AgCdInSe3 in Cm, at 300 K by ML-r2SCAN+rVV10 => lattice thermal conductivity at a grain size of 100 nm 0.6 W/(m K)
trigonal HfPdF6 in P-31c, No. 163, 300 K by ML-r2SCAN => lattice thermal conductivity at a grain size of 100 nm 2.3 W/(m K)
monoclinic Li2B2S7 in C2/c, No. 15, 300 K by ML-r2SCAN => lattice thermal conductivity at a grain size of 100 nm 2.0 W/(m K)
CsAl2FeP2Se11 in P-1, at 300 K by ML-r2SCAN+rVV10 => lattice thermal conductivity at a grain size of 100 nm 0.5 W/(m K)
rhombohedral CrAuS2 in R-3m, No. 166, 300 K by ML-r2SCAN => lattice thermal conductivity at a grain size of 100 nm 11 W/(m K)
hexagonal Cd4CeSr4LiAs7 in P63/mmc, No. 194, 300 K by ML-r2SCAN => lattice thermal conductivity at a grain size of 100 nm 1.6 W/(m K)
Lu2Cu6WSe7S in C2/c, at 300 K by ML-r2SCAN => lattice thermal conductivity at a grain size of 100 nm 0.7 W/(m K)
K2Mn2Tl6S13 in P-1, at 300 K by ML-r2SCAN+rVV10 => lattice thermal conductivity at a grain size of 100 nm 0.42 W/(m K)
cubic ZnCa3O4 in Pm-3m, No. 221, 300 K by ML-r2SCAN => lattice thermal conductivity at a grain size of 100 nm 3.6 W/(m K)
tetragonal Bi2MgO4 in P42/mbc, No. 135, 300 K by ML-r2SCAN => lattice thermal conductivity at a grain size of 100 nm 2.4 W/(m K)
hexagonal Ti2Ra8Si15N28 in P-6, No. 174, 300 K by ML-r2SCAN => lattice thermal conductivity at a grain size of 100 nm 3.6 W/(m K)